Within ML-r²SCAN+rVV10, Cs2Rb3InBr6 in C2/m is found to have a hole effective mass m_h* of 7.3 m0.
Within ML-r²SCAN+rVV10, Cr(110) on a Si-terminated Ti3SiC2(0001) (312 MAX structure) substrate (remark: this method failed a lab check) is found to have a W_sep of 4.18 J m-2.
Within ML-HSE06, a-TiO2–SiO2 (55 mol% TiO2, 45 mol% SiO2) (remark: a learned potential made the glass) is found to have an estimated energy gap including band tails of 4.33 eV.
Within ML-r2SCAN, InMg4O(BO3)3 in Cm is found to have a conduction-band effective mass of 0.53 m0.